Surrogate-model predictions

With surrogate HSE06, we obtain for Ga at a F site paired with a Ni interstitial in fluorite CaF2 a stabilization energy of the pair in Ga_F(-1) + Ni_i(-1) → Ga_F–Ni_i(-2) of 0.69 eV. With ML-HSE06, we obtain for Sr on the Zr sublattice and the O interstitial side by side in monoclinic ZrO2 a binding energy (positive if they attract) (Sr_Zr(0) + O_i(+1) → Sr_Zr–O_i(+1)) of 1.37 eV. With ML-estimated HSE06, we obtain for Mn at an interstitial site adjacent to Ca at a site normally held by Sn in tetragonal rutile SnO2 a binding energy for Ca_Sn(-1) + Mn_i(+3) → Ca_Sn–Mn_i(+2) of 3.43 eV. Calculations on Li on Ce's site next to interstitial F in ceria (CeO2) (space group Fm-3m) with ML-HSE06 yield a defect-pair binding energy for Li_Ce(-3) + F_i(-1) → Li_Ce–F_i(-4) of 0.26 eV. With surrogate HSE06, we obtain for Ga on La's site next to Sr on La's site in hexagonal La2O3 a binding energy (positive if they attract) (Ga_La(+1) + Sr_La(0) → Ga_La–Sr_La(+1)) of 0.55 eV. With estimated HSE06, we obtain for Ag substituting for Be adjacent to Si at a site normally held by O in wurtzite BeO (space group P63mc) a fixed-charge binding energy (q = -2) of 0.78 eV. With surrogate HSE06, we obtain for the nearest-neighbour pair of N occupying one O site and Nb at a site normally held by Ge in quartz-type GeO2 an energy released by the reaction N_O(+1) + Nb_Ge(+1) → N_O–Nb_Ge(+2) of -0.71 eV. With estimated HSE06, we obtain for the N_As-Sc_Ga complex in zinc-blende GaAs a charge-conserving binding energy for N_As(0) + Sc_Ga(0) → N_As–Sc_Ga(0) of 0.54 eV.